| Crystal | Space group | Method | Bulk modulus [GPa] |
|---|---|---|---|
| Hf2ZrGe | Cmcm | ML-r²SCAN | 124 |
| Sr4Pd | I4/mmm | ML-r²SCAN | 16.9 |